# Properties predicted by machine learning for materials that may not exist (not first-principles results)

ML-r²SCAN+rVV10 gives Al(111) on ZnO(11−20) (wurtzite structure) (remark: this method failed a lab check) an interface separation energy of 1.53 J/m².